Within ML-DFT (r2SCAN), amorphous Si60Al24Ta16 oxynitride with 10% N (remark: a learned potential made the glass) is found to have a formation energy of -2.7 eV/atom. Within ML-DFT (r2SCAN), amorphous Sb oxynitride with 5% N (remark: a learned potential made the glass) is found to have a formation energy of -1.6 eV/atom. Within ML-r²SCAN+D3, amorphous Ge25Te63Se12 (remark: a learned potential made the glass) is found to have a formation energy of 0.0 eV/atom. Within ML-DFT (r2SCAN), glassy Ta₀.₈₆Al₀.₁₄O₁.₄₆₃N₀.₅₉₈ (remark: a learned potential made the glass) is found to have a formation energy of -2.3 eV/atom. glassy Si₃₁As₁₂Te₄₈Se₉ was studied in ML-r²SCAN+D3 (remark: a learned potential made the glass), where its formation energy equals 0.0 eV/atom. Within ML-r²SCAN+D3, amorphous Si29Se25Sb46 (remark: a learned potential made the glass) is found to have a formation energy of 0.0 eV/atom. Within ML-r²SCAN+D3, glassy Sb₁₈Ge₄Se₆₃Te₁₅ (remark: a learned potential made the glass) is found to have a formation energy of -0.1 eV/atom. amorphous Sb21As13Se66 was studied in ML-r²SCAN+D3 (remark: a learned potential made the glass), where its formation energy equals -0.1 eV/atom. amorphous Sb61Sc26La13 oxide was studied in ML-DFT (r2SCAN) (remark: a learned potential made the glass), where its formation energy equals -2.4 eV/atom. Within ML-DFT (r2SCAN), glassy Si₀.₆₉Y₀.₃₁O₁.₆₃₂N₀.₁₄₂ (remark: a learned potential made the glass) is found to have a formation energy of -3.0 eV/atom. glassy 92.8SiO₂–3.1Al₂O₃–4.1TiO₂ (mol%) was studied in ML-DFT (r2SCAN) (remark: a learned potential made the glass), where its formation energy equals -2.9 eV/atom. Within ML-r²SCAN+D3, amorphous Ge22Si15C19Se29S15 (remark: a learned potential made the glass) is found to have a formation energy of -0.4 eV/atom.